Estimates for ideal, clean interfaces

Q: What does ML-predicted r²SCAN+rVV10 give for P63/mmc Ta2GaC(0001) on P63/mmc K3Bi(10-10) (remark: this method failed a lab check: work of separation)?
A: The ideal work of separation (W<sub>sep</sub>) is 1.2 J/m2.

Q: What does ML-predicted r²SCAN+rVV10 give for I4/mcm Hf2Ge(211) on P4/nmm PbClF(001) (remark: this method failed a lab check: work of separation)?
A: The ideal work of separation (W<sub>sep</sub>) is 1.1 J/m2.

Q: What does ML-predicted r²SCAN+rVV10 give for CrO<sub>2</sub>(100) deposited on LiPb(10-11)?
A: The ideal work of separation (W<sub>sep</sub>) is 2.4 J/m2.

Task: estimate the ML-predicted r²SCAN+rVV10 result for SrSn(111) deposited on Pt(100).
Answer: ideal work of separation (W<sub>sep</sub>) 3.3 J/m2

Q: What does ML-predicted r²SCAN+rVV10 give for Fm-3m AgBr(100) on P42/mnm NiF2(110)?
A: The ideal work of separation (W<sub>sep</sub>) is 0.5 J/m2.

Q: What does ML-predicted r²SCAN+rVV10 give for SrRuO<sub>3</sub>(100) deposited on Sb<sub>2</sub>S<sub>3</sub>(100) (remark: this method failed a lab check: work of separation)?
A: The ideal work of separation (W<sub>sep</sub>) is 1.1 J/m2.

Task: estimate the ML-predicted r²SCAN+rVV10 result for Ti<sub>3</sub>O(10-11) deposited on HfN(100).
Answer: ideal work of separation (W<sub>sep</sub>) 2.6 J/m2

Q: What does ML-predicted r²SCAN+rVV10 give for Cu(111) deposited on SiSe<sub>2</sub>(010) (remark: this method failed a lab check: work of separation)?
A: The ideal work of separation (W<sub>sep</sub>) is 0.5 J/m2.

Q: What does ML-predicted r²SCAN+rVV10 give for Fd-3m MgCu2(100) on I4/mcm Ba3SiO5(001) (remark: this method failed a lab check: work of separation)?
A: The ideal work of separation (W<sub>sep</sub>) is 1.1 J/m2.

Q: What does ML-predicted r²SCAN+rVV10 give for Hf<sub>3</sub>Te<sub>2</sub>(001) deposited on Cu<sub>2</sub>GeTe<sub>3</sub>(010)?
A: The ideal work of separation (W<sub>sep</sub>) is 0.3 J/m2.

Q: What does ML-predicted r²SCAN+rVV10 give for the interface between Pd(001) and LaGaO<sub>3</sub>(120) (orthorhombic perovskite structure) (remark: this method failed a lab check: a work of adhesion's change between two substrates)?
A: The separation work is 1.4 J/m2.

Task: estimate the ML-predicted r²SCAN+rVV10 result for Nd(0001) deposited on CsCuO(010) (remark: this method failed a lab check: work of separation).
Answer: ideal work of separation (W<sub>sep</sub>) 0.4 J/m2